Formula; Symmetry; Theory; Result
Ta3VMo2O16; P-1; ML-r2SCAN and r2SCAN+rVV10; electronic permittivity 4.86
LaTiNbO6; No. 163; ML-r2SCAN; electronic permittivity by r2SCAN 4.75
K7NaTa8O16F16; No. 6; ML-r2SCANh; electronic permittivity 2.82
RbCdHfF7; No. 63; ML-HSE06; electronic permittivity 2.16
K7RbMg32As3P21; No. 38; ML-r2SCAN; electronic permittivity by r2SCAN 6.31
Fr10Rb5Pb6F27; No. 12; ML-r2SCAN; electronic permittivity 2.55
SrSn3Te4; No. 65; ML-HSE06; electronic permittivity 21.9
Sr2TaAg2F11; Fdd2; ML-r2SCAN+rVV10 and HSE06; electronic permittivity 2.34
BaZrS3; No. 62; ML-r2SCAN; electronic permittivity by r2SCAN 8.1
Ca4HoO(ScO3)3; No. 8; ML-r2SCAN; electronic permittivity 3.87
SrBi2B4O10; P-1; ML-r2SCAN; electronic permittivity 3.63
NaTaTlMo2O10; No. 3; ML-HSE06; electronic permittivity 4.58
Fr6K3Mg2MoF18; No. 4; ML-r2SCAN+U and HSE06; electronic permittivity 2.26
LiTlCl4; Pnma; ML-r2SCAN; electronic permittivity by r2SCAN 3.22
SrZnSn2F8; No. 2; ML-r2SCAN and r2SCAN+rVV10; electronic permittivity 2.99
Zr2SiSnO8; No. 10; ML-HSE06; electronic permittivity 4.03